Values estimated by a neural network for possibly hypothetical materials:

monoclinic Zn4Si4Sb3P3N2 [C2], Va_{P} defect by ML-r2SCAN with HSE06 band edges (remark: further charges may be stable) → acceptor ionization energy (0/-1) 0.53 eV
monoclinic Pb3GeO5 [P21], Ga_{Ge} defect by ML-HSE06 (remark: further charges may be stable) → acceptor ionization energy (0/-1) 0.41 eV
monoclinic Ca4V2O9 [P21/c], Mo_{V} defect by ML-HSE06 (remark: further charges may be stable) → acceptor ionization energy (0/-1) 4.21 eV
trigonal LiMgAlF6 [P321], K_{F} defect by ML-DD-RSH-CAM (remark: further charges may be stable) → acceptor ionization energy (0/-1) 9.34 eV
orthorhombic BeSiAsP [I212121], Zn_{Be} defect by ML-r2SCAN with HSE06 band edges (remark: further charges may be stable) → acceptor ionization energy (0/-1) 1.98 eV
Ag7TaS6 [Pc], W on Ta's site by ML-r2SCAN with HSE06 band edges (remark: further charges may be stable) → acceptor ionization energy (0/-1) 1.74 eV
rhombohedral Mg3Ti2ZnO8 [R3], Ti_{Zn} defect by ML-r2SCAN with HSE06 band edges (remark: further charges may be stable) → acceptor ionization energy (0/-1) 4.64 eV
SiSeS [P21/c], Ge on Si's site by ML-HSE06 (remark: further charges may be stable) → acceptor ionization energy (0/-1) 2.82 eV